Machine-learning estimates, not calculations

Within ML-estimated r2SCAN+rVV10, the YRh2(110) (Fd-3m)/BaF2(110) (Fm-3m) interface (remark: this method failed a lab check: work of separation) is found to have a work of separation of 1.25 J/m². the YIr2(110) (Fd-3m)/MgS(100) (Fm-3m) interface was studied in ML-estimated r2SCAN+rVV10 (remark: this method failed a lab check: work of separation), where its work of separation equals 1.73 J/m². the Sb(0001)/GeO2(0001) (quartz structure) interface was studied in ML-estimated r2SCAN+rVV10 (remark: this method failed a lab check: a work of adhesion's change between two substrates), where its work of separation equals 0.27 J/m². the Al(111)/TiSi-terminated Ti5Si3(10−11) (Mn5Si3 structure) interface was studied in ML-estimated r2SCAN+rVV10 (remark: this method has passed no lab check, and failed one on pairs that react), where its work of separation equals 2.5 J/m².